Formula; Method; Remark; ε(0)
a-In0.69Ga0.2Hf0.11O1.555; ML-r2SCAN; a learned potential made the glass; 15.9
a-Y0.62Te0.38; ML-r2SCAN; a learned potential made the glass; 17.7
amorphous B49C42Si9 at 2.369 g/cm³; ML-r2SCAN; a learned potential made the glass; 13.2
amorphous Ta76P12Pb12 oxynitride with 28% N; ML-r2SCAN; a learned potential made the glass; 20.6